Estimated by a model fitted to DFT

According to surrogate r2SCAN+rVV10, Sc2O2S(0001) with a TiTc(100) overlayer (remark: this method failed a lab check: work of separation) has a W_sep of 1.9 J m-2.
At the surrogate r2SCAN+rVV10 level, P-6m2 WC(10-11) on Pnma Ni2Si(100) shows a W_sep of 4.76 J m-2.
At the surrogate r2SCAN+rVV10 level, Pd3S(001) with a NbB2(10-11) overlayer shows a W_sep of 2.99 J m-2.
At the surrogate r2SCAN+rVV10 level, hexagonal MoTe2(0001) with a TmTl(110) overlayer (remark: this method failed a lab check: work of separation) shows a W_sep of 1.03 J m-2.
At the surrogate r2SCAN+rVV10 level, bcc W(110) with a MoN(10-10) overlayer shows a W_sep of 4.88 J m-2.
At the surrogate r2SCAN+rVV10 level, Nb2Se3(10-1) with a Ta5Si3(110) overlayer shows a W_sep of 1.98 J m-2.
At the surrogate r2SCAN+rVV10 level, Cmcm YGe3(010) on R-3m RbErS2(10-11) (remark: this method failed a lab check: work of separation) shows a W_sep of 1.12 J m-2.
At the surrogate r2SCAN+rVV10 level, Pm-3n W(100) on Fm-3m Co2MnGa(100) shows a W_sep of 5.61 J m-2.
According to surrogate r2SCAN+rVV10, LiPd(10-10) with a TaS3(10-2) overlayer has a W_sep of 1.25 J m-2.
At the surrogate r2SCAN+rVV10 level, R3m ZrCl2(0001) on P63/mmc K3Sb(10-10) shows a W_sep of 0.16 J m-2.
At the surrogate r2SCAN+rVV10 level, SrPd2(100) with a NbAu2(10-10) overlayer shows a W_sep of 3.36 J m-2.
At the surrogate r2SCAN+rVV10 level, the Fe(110)/La2SiO5(100) interface (remark: this method failed a lab check: a work of adhesion's change between two substrates) shows a W_sep of 1.2 J m-2.
At the surrogate r2SCAN+rVV10 level, WC(11-20) with a TaP(101) overlayer shows a W_sep of 3.73 J m-2.
At the surrogate r2SCAN+rVV10 level, Ta3AlC2(0001) with an Ac(110) overlayer shows a W_sep of 2.54 J m-2.
At the surrogate r2SCAN+rVV10 level, TiPtGe(100) with a CoGa3(001) overlayer (remark: this method failed a lab check: work of separation) shows a W_sep of 3.09 J m-2.
At the surrogate r2SCAN+rVV10 level, NaAlF4(010) with a Ga(111) overlayer (remark: this method failed a lab check: work of separation) shows a W_sep of 0.27 J m-2.